Estimated by a model fitted to DFT

| crystal | space group | case | theory | remark | result |
|---|---|---|---|---|---|
| diamond | - | complex of Mg occupying one C site and substitutional Ag on the C site at nearest-neighbour separation | ML-predicted HSE06 | - | energy gain upon Ag_C(0) + Mg_C(+1) → Ag_C–Mg_C(+1) 7.55 eV |
| wurtzite GaN | - | Hf_Ga-Te_N pair | surrogate HSE06 | - | energy released by the reaction Hf_Ga(+1) + Te_N(+1) → Hf_Ga–Te_N(+2) -0.57 eV |
| Al2O3 | C2/m | interstitial fluorine diffusion, θ-phase, charge +1 | ML-estimated HSE06 | - | rate-limiting migration barrier 1.76 eV |
| beta-Si3N4 | - | O on N's site next to Zr on Si's site | ML-estimated HSE06 | - | pair binding energy (O_N(+1) + Zr_Si(0) → O_N–Zr_Si(+1)) 0.71 eV |
| monoclinic HfO2 | - | H_i-Ni_i complex | ML-HSE06 | shallow levels aren't counted | transition level above valence band (+2/+1) 2.87 eV |
| wurtzite AlN | P63mc | O on the N site beside O on the N site | estimated HSE06 | - | binding energy for all-neutral constituents 1.51 eV |
| 4H-SiC | - | Ru substituting for Si paired with interstitial N | ML-predicted HSE06 | - | neutral-state association energy 1.69 eV |
| α-quartz SiO2 | - | F_O substitution paired with Y substituting for Si | ML-predicted HSE06 | - | binding energy when E_F lies at the conduction band's bottom 0.12 eV |
| ZnSe | - | interstitial Ta, q = +2, zinc-blende | ML-estimated r2SCAN | - | migration barrier 1.36 eV |
| zinc-blende SiGe | - | Al_Ge-Mg_Si pair, an ordered alloy | surrogate HSE06 | - | binding energy (positive if they attract) (Al_Ge(-1) + Mg_Si(0) + h⁺ → Al_Ge–Mg_Si(0)) 0.6 eV |
| bixbyite Y2O3 | - | P-on-O substitution with substitutional Sb on the Y site as its nearest neighbour | ML-estimated HSE06 | - | stabilization energy of the pair in P_O(+5) + Sb_Y(+2) → P_O–Sb_Y(+7) -1.39 eV |
| beta-Ga2O3 | C2/m | Ga_i defect next to an interstitial Li atom | ML-predicted HSE06 | - | binding energy (positive if they attract) (between neutral defects) -0.02 eV |
| silicon | - | F_Si substitutional defect in the first coordination shell of one Sb atom in place of a host Si atom | ML-predicted HSE06 | - | pair binding energy at total charge 0 1.59 eV |
| bixbyite In2O3 | - | Hf at a site normally held by In and an empty O lattice site side by side | surrogate HSE06 | - | energy gain upon Hf_In(+1) + v_O(+2) → Hf_In–v_O(+3) -0.94 eV |
| zinc-blende GaAs | F-43m | N on the As sublattice in the first coordination shell of Hf occupying one Ga site | ML-predicted HSE06 | shallow levels aren't counted | +1/0 thermodynamic level (from VBM) 1.19 eV |
| monoclinic ZrO2 | - | nearest-neighbour configuration of one Hf atom in place of a host Zr atom and one C atom in place of a host Zr atom | surrogate HSE06 | shallow levels aren't counted | transition level above valence band (-2/-4) 4.77 eV |
| bulk hexagonal BN | - | first-neighbour pair formed by Cl occupying one N site and the Lu-on-B substitution | ML-HSE06 | - | binding energy (positive if they attract) (Cl_N(0) + Lu_B(-1) → Cl_N–Lu_B(-1)) 2.12 eV |
| HfZrO4 | Pc | complex of Zn at a site normally held by Hf and F occupying one O site at nearest-neighbour separation, an ordered alloy | surrogate HSE06 | - | binding energy (positive if they attract) (F_O(+1) + Zn_Hf(-1) → F_O–Zn_Hf(0)) 0.59 eV |
| rhombohedral LaAlO3 | R-3c | As on O's site next to Ti on Al's site | ML-HSE06 | - | reaction energy gain for As_O(+3) + Ti_Al(+1) → As_O–Ti_Al(+4) -0.16 eV |
| HfSiO4 | I41/amd | Te_i in charge state 0, zircon-type | ML-predicted HSE06 | - | migration energy 0.33 eV |
| diamond-cubic Ge | Fd-3m | complex of Lu at a site normally held by Ge and interstitial O at nearest-neighbour separation | ML-estimated HSE06 | - | binding energy evaluated at the valence band's top 0.96 eV |
| YOF | R-3m | Hf on interstitial sites in charge state +4, rhombohedral | ML-estimated r2SCAN | - | energy barrier for diffusion (excluding formation) 2.39 eV |
| fluorite CaF2 | - | mobile interstitial Hf [+4] | ML-r2SCAN | - | kinetic barrier to long-range diffusion 2.55 eV |
| ZnO | - | substitutional Sn on the Zn sublattice diffusing with a Zn vacancy [-2], wurtzite | estimated r2SCAN | - | long-range migration barrier 1.41 eV |